ML estimates for known or invented materials (not simulated directly):

## P₄Pd₂Sr (Fddd), (133) face
ML-DFT (r2SCAN) results
specific surface energy: 0.74 J/m²

## Ba₂La(NO₃)₅·2H₂O (Fdd2), (011) face
ML-DFT (r2SCAN) results
specific surface energy: 0.29 J/m²

## In₆TiW₂ (P3̄m1), (112̄0) face
ML-DFT (r2SCAN) results
specific surface energy: 0.92 J/m²

## Ag₂MgPt (I4/mmm), (001) face
ML-DFT (r2SCAN) results
specific surface energy: 1.22 J/m²